Within ML-DFT-r2SCAN, a solid solution of silicon in nickel at a temperature of 500 K is found to have a grain boundary segregation free energy of -0.41 eV.

Nb2SnO6 in R3 was studied in ML-HSEsol, where its estimated bandgap energy equals 3.11 eV.

Ga2Hf2Ce3Na6O16 in P-1 was studied in ML-DFT-r2SCAN, where its high-frequency dielectric constant ε∞ equals 3.89.

Ti2HfC in Cmmm was studied in ML-DFT-PBEsol, where its G equals 74 GPa.

Within ML-r2SCAN+rVV10, C6H16N2O10Te2V2 in P-1 is found to have an electron effective mass of 8.0 m_e.

The (110) surface plane of C20H14O2S2 in C2/c was studied in ML-r2SCAN+rVV10, where its VBM depth below vacuum equals 5.20 eV.

The (100) surface plane of Al24Ga7FeAs32 in Cm was studied in ML-DFT-r2SCAN, where its surface energy equals 0.93 J m-2.

Within ML-r2SCAN+D3, Ge–Sb–Te–S glass (11 at.% Ge, 16 at.% Sb, 16 at.% Te and 57 at.% S) (remark: a learned potential made the glass) is found to have a formation energy per atom of -0.13 eV atom⁻¹.

amorphous Si67Mg30Ta3 oxynitride with 44% N was studied in ML-r2SCAN+rVV10 (remark: a learned potential made the glass), where its formation energy per atom equals -2.11 eV atom⁻¹.

the monolayer antimonene/copper(110) interface was studied in ML-r2SCAN+rVV10, where its rigid work of separation equals 1.31 J m-2.

Ni(111) on Ta3N5(110) (pseudobrookite structure) was studied in ML-r2SCAN+rVV10 with HSE06 band edges, where its barrier height ΦBn equals 0.51 eV.

Si3Ge(112) [diamond structure (110)] with a titanium monosilicide (210) overlayer was studied in ML-r2SCAN+rVV10 with HSE06 band edges (remark: this method failed a lab check), where its barrier height ΦBn equals 0.38 eV.